{"compound": "hexagonal YGa2(10-11)/trigonal CaSb2O6(10-12)", "method": "ML-r2SCAN+rVV10 with HSE06 band edges", "remark": "this method failed a lab check", "p-type SBH [eV]": 4.49}
{"compound": "fcc Ag(110)/rhombohedral InGaZnO4(11-20)", "method": "ML-r2SCAN+rVV10 with HSE06 band edges", "remark": "this method failed a lab check", "p-type SBH [eV]": 2.61}
{"compound": "hexagonal C(0001)/hexagonal AlN(10-10), coincidence cell 3", "method": "ML-r2SCAN+rVV10 with HSE06 band edges", "remark": "this method failed a lab check", "p-type SBH [eV]": 2.07}
{"compound": "Cmcm YGe(010) on Ama2 Sr2GeSe4(010)", "method": "ML-r2SCAN+rVV10 with HSE06 band edges", "remark": "this method failed a lab check", "p-type SBH [eV]": 2.32}